# Approximate values from a learned model for possibly hypothetical materials (not simulated directly)

melt-quenched amorphous germanium-antimony-tellurium (6 at.% Ge, 19 at.% Sb and 75 at.% Te) by ML-r2SCAN+rVV10 (remark: a learned potential made the glass) => elastic modulus 20.8 GPa
melt-quenched amorphous germanium-selenium-sulfur (32 at.% Ge, 6 at.% Se and 62 at.% S) by ML-r2SCAN+rVV10 (remark: a learned potential made the glass) => elastic modulus 14.3 GPa
melt-quenched amorphous Ta21.4Si6.2Te2.1O70.2 by ML-r2SCAN+rVV10 (remark: a learned potential made the glass) => elastic modulus 81 GPa
melt-quenched amorphous HfSe9 by ML-r2SCAN+rVV10 (remark: a learned potential made the glass) => elastic modulus 15.2 GPa
melt-quenched amorphous hafnium-nitrogen-hydrogen (15 at.% Hf, 51 at.% N and 34 at.% H, ρ = 2.855 g/cm³) by ML-r2SCAN+rVV10 (remark: a learned potential made the glass) => elastic modulus 291 GPa
melt-quenched amorphous Si31.6Al9.5O21.8N37.1 by ML-r2SCAN+rVV10 (remark: a learned potential made the glass) => elastic modulus 195 GPa
melt-quenched amorphous silver-antimony-selenium (30 at.% Ag, 4 at.% Sb and 66 at.% Se) by ML-r2SCAN+rVV10 (remark: a learned potential made the glass) => elastic modulus 29.4 GPa
melt-quenched amorphous germanium-antimony-selenium-sulfur (23 at.% Ge, 18 at.% Sb, 33 at.% Se and 26 at.% S) by ML-r2SCAN+rVV10 (remark: a learned potential made the glass) => elastic modulus 20.3 GPa
amorphous Hf64Al36 oxide by ML-r2SCAN+rVV10 (remark: a learned potential made the glass) => elastic modulus 155 GPa
amorphous Nb64Ti36 oxide by ML-r2SCAN+rVV10 (remark: a learned potential made the glass) => elastic modulus 83 GPa
amorphous Sn42Ga26Ge24Zn8 oxide by ML-r2SCAN+rVV10 (remark: a learned potential made the glass) => elastic modulus 109 GPa
amorphous Al96Y4 oxide by ML-r2SCAN+rVV10 (remark: a learned potential made the glass) => elastic modulus 159 GPa
amorphous Sn53W20Si17Ga10 oxide by ML-r2SCAN+rVV10 (remark: a learned potential made the glass) => elastic modulus 85 GPa
amorphous Si79Nb21 oxide by ML-r2SCAN+rVV10 (remark: a learned potential made the glass) => elastic modulus 60 GPa
melt-quenched amorphous silicon-carbon-oxygen-hydrogen (12 at.% Si, 49 at.% C, 6 at.% O and 33 at.% H, ρ = 2.284 g/cm³) by ML-r2SCAN+rVV10 (remark: a learned potential made the glass) => elastic modulus 160 GPa
melt-quenched amorphous Al19.8Ba13.6Si7.8O58.8 by ML-r2SCAN+rVV10 (remark: a learned potential made the glass) => elastic modulus 66 GPa
melt-quenched amorphous Si27.6Zr10.7O31.4N30.2 by ML-r2SCAN+rVV10 (remark: a learned potential made the glass) => elastic modulus 143 GPa
melt-quenched amorphous Ta24Si3.8Zr1.5O70.7 by ML-r2SCAN+rVV10 (remark: a learned potential made the glass) => elastic modulus 88 GPa
melt-quenched amorphous In14.6Sn13.4Ga9.3O62.7 by ML-r2SCAN+rVV10 (remark: a learned potential made the glass) => elastic modulus 119 GPa
amorphous cobalt-tungsten-boron (65 at.% Co, 15 at.% W and 20 at.% B) by ML-r2SCAN meta-GGA (remark: a learned potential made the glass; the modulus is about 15% above a fully relaxed glass's) => elastic modulus 201 GPa
melt-quenched amorphous Si18.2Nb17.5O32.1N32.1 by ML-r2SCAN+rVV10 (remark: a learned potential made the glass) => elastic modulus 129 GPa
melt-quenched amorphous Si25.3Y6.8Mg3.6O64.3 by ML-r2SCAN+rVV10 (remark: a learned potential made the glass) => elastic modulus 78 GPa
amorphous Co36Si34Ca19Zr11 oxide by ML-r2SCAN+rVV10 (remark: a learned potential made the glass) => elastic modulus 79 GPa
melt-quenched amorphous indium-germanium-tellurium (29 at.% In, 5 at.% Ge and 66 at.% Te) by ML-r2SCAN+rVV10 (remark: a learned potential made the glass) => elastic modulus 24.5 GPa
amorphous As44Si35S15Te6 by ML-r2SCAN+rVV10 (remark: a learned potential made the glass) => elastic modulus 38.8 GPa
amorphous scandium-zirconium (76 at.% Sc and 24 at.% Zr) by ML-r2SCAN meta-GGA (remark: a learned potential made the glass; the modulus is about 15% above a fully relaxed glass's) => elastic modulus 52.5 GPa
melt-quenched amorphous B25.8Si12.4Al6.2O21.1N34.5 by ML-r2SCAN+rVV10 (remark: a learned potential made the glass) => elastic modulus 128 GPa
melt-quenched amorphous indium-arsenic-tellurium (25 at.% In, 19 at.% As and 56 at.% Te) by ML-r2SCAN+rVV10 (remark: a learned potential made the glass) => elastic modulus 24.0 GPa
melt-quenched amorphous In30.1Mg5.2Zr4.8O59.9 by ML-r2SCAN+rVV10 (remark: a learned potential made the glass) => elastic modulus 113 GPa
melt-quenched amorphous Hf26.4Si4.3Ta2.3O67.1 by ML-r2SCAN+rVV10 (remark: a learned potential made the glass) => elastic modulus 134 GPa
melt-quenched amorphous Si14.8Al11.3Hf9.2O64.8 by ML-r2SCAN+rVV10 (remark: a learned potential made the glass) => elastic modulus 99 GPa
melt-quenched amorphous Al17.3Si15.5B4.1O63.1 by ML-r2SCAN+rVV10 (remark: a learned potential made the glass) => elastic modulus 84 GPa